Estimates, from a fitted model

Columns: ML-estimated band gap [electronvolts]; ML-estimated volume per atom [Å³]
I4Pb: 1.6 44
GaAs0.96Bi0.04: 1.1 23
Cs3MnSbSe4: 1.9 36
MgAg2GeSe4: 1.9 25
CsPt2Br3: 1.7 31
K6Ga4HgCl20: 4.1 29
NbCuS3: 1.1 19.8
LuV2BiO8: 2.6 13.5
LaH0.09Cl2.91: 6.8 26
Cu2GeSe2.83S0.17: 1.0 21
SrYAgTe3: 1.5 30
CuSr0.75Eu0.25ZrS4: 1.4 21
Lu3AgTe5: 1.1 31
In1.93Cu0.07Se2.9: 1.5 28
BiOBr0.9I0.1 (P4/nmm): 2.3 21
HoTeO3 (Pnma): 3.5 15.0